Estimated by a model fitted to DFT

a Zr₅Ge₃(0001) [P6₃/mcm]/TiB₂(0001) [P6/mmm] stack was studied in estimated r2SCAN+rVV10, where its W_sep equals 4.75 J/m^2.